Surrogate-model predictions

| Crystal | Symmetry | System | Theory | Remark | Result |
|---|---|---|---|---|---|
| corundum (aluminum(III) oxide) | - | Li_Al–Ga_Al pair | ML-HSE | shallow levels aren't counted | (+1/0) CTL below the CBM 7.35 eV |
| 4H-SiC | P63mc | Pd on Si's site next to S on C's site | estimated HSE | - | complex binding energy (positive if bound) for (Pd_Si–S_C)⁻¹ from Pd_Si⁻² + S_C⁺¹ 2.23 eV |
| beta-Ga2O3 | C2/m | As on O's site next to interstitial Li | ML-predicted HSE | - | complex binding energy (positive if bound) for Fermi level in the middle of the gap -0.05 eV |
| α-quartz silicon(IV) oxide | - | Beᵢ–Ag_Si pair | ML-HSE | shallow levels aren't counted | (+1/0) CTL above the VBM 2.85 eV |